{"compound": "Ba2MgB6O12", "space_group": "R-3", "method": "ML-r2SCAN", "remark": "without LO-TO splitting", "top zone-centre optical mode [1/cm]": 1531}
{"compound": "Ti5Fe3", "space_group": "I4/mcm", "system": "(211) surface", "method": "ML-PBEsol", "electron work function [eV]": 3.85}
{"compound": "a-HfO2 with a crystalline Ta3HfC4 overlayer, interfacial oxygen 7 nm⁻²", "method": "ML-r2SCAN", "remark": "a learned potential made the glass; this method failed a lab check", "gate electrode EWF [eV]": 3.86}
{"compound": "V2Ir5GaB2", "space_group": "P4/mbm", "system": "neutral v_B defect, B-rich", "method": "ML-r2SCAN", "E_f [eV]": 0.77}
{"compound": "fcc Co(100)/As2Te3(001) interface", "method": "ML-r²SCAN+rVV10", "remark": "this method failed a lab check", "interfacial work of separation [J/m2]": 2.16}
{"compound": "MoP2O7", "space_group": "C2", "method": "ML-r²SCAN+U", "bulk modulus B [GPa]": 86}
{"compound": "a-(SnO2)0.747(Nb2O5)0.099(ZnO)0.154", "method": "ML-r²SCAN+rVV10", "remark": "a learned potential made the glass", "tensile modulus [GPa]": 116}
{"compound": "AgLaCr2O8", "space_group": "P-3m1", "method": "ML-HSE06", "estimated energy gap [eV]": 3.21}
{"compound": "BaEr2NiO5", "space_group": "Immm", "method": "ML-r²SCAN+U", "effective mass (holes) [m₀]": 1.49}
{"compound": "Ru(0001) on paratellurite-structured TeO2(101)", "method": "ML-r²SCAN+rVV10 with HSE06 band edges", "Schottky barrier Φn [eV]": 1.83}
{"compound": "LiOF2", "space_group": "C2", "method": "ML-r²SCAN+rVV10", "enthalpy of formation [eV/atom]": -1.58}
{"compound": "Hf6ZnGa2(11-20) surface", "space_group": "P-62m", "method": "ML-r2SCAN", "γ_surf [J/m2]": 2.01}
{"compound": "Cd4Ga6Te13", "space_group": "I-43m", "method": "ML-HSE06", "estimated energy gap [eV]": 1.64}
{"compound": "La(111) on Sr-terminated orthorhombic perovskite-structured SrHfO3(010)", "method": "ML-r²SCAN+rVV10", "remark": "this method failed a lab check", "interfacial work of separation [J/m2]": 1.25}
{"compound": "Cd3(PO4)2 (cadmium(II) phosphate)", "space_group": "C2/c", "system": "(11-2)-oriented surface, from the bulk band edges", "method": "ML-r2SCAN", "IP [eV]": 7.54}
{"compound": "LiAlSnS4(100) surface", "space_group": "I-4", "method": "ML-r2SCAN", "IP [eV]": 6.62}